crystal & space group & theory & predicted band gap [eV] \\
\hline
SiTeO₅ & P2₁, #4 & ML-DFT-HSE06 & 4.01 \\
IrGa₄Sr₃S₁₀ & P3m1, #156 & ML-DFT-HSE06 & 1.19 \\